Estimates from a network trained on simulations for materials that may not exist.

Within ML-HSE06+SOC, GaAs/ZnSe0.625Te0.375 on GaAs(110) (remark: this method failed a lab check) is found to have an Ev(GaAs) - Ev(ZnSe0.625Te0.375) of 0.29 eV.

The (0001) surface plane of Sc4Pt2Cu (space group R-3m) was studied in ML-r²SCAN, where its surface energy σ equals 1.18 J/m^2.

A neutral Ge vacancy in InGe2 (space group P63/mmc) (under germanium-rich conditions) was studied in ML-r²SCAN, where its defect formation enthalpy ΔHf equals 0.86 eV.

Ni2Fe3 (space group P42/n) was studied in ML-r²SCAN, where its room-temperature resistivity equals 4.57 micro-ohm cm.

ZnNi26Pt5 (space group P-4m2) was studied in ML-r²SCAN, where its bulk modulus B equals 217 GPa.

Within ML-r²SCAN, Lu3Ir on HfO2 (remark: a learned potential made the glass; this method failed a lab check) is found to have an effective work function of 3.28 eV.

Ge on As's site in ScAsS3 (space group Pnma) was studied in ML-HSE06 (remark: further charges may be stable), where its (0/+) thermodynamic transition level above the valence band edge equals 0.35 eV.

Within ML-r²SCAN+rVV10 with HSE06 band edges, the RbTmS2 (0001) (R-3m)/Bi2OS2 (001) (P4/nmm) heterojunction (remark: 4f levels left out) is found to have an Ev(RbTmS2) - Ev(Bi2OS2) of 1.25 eV.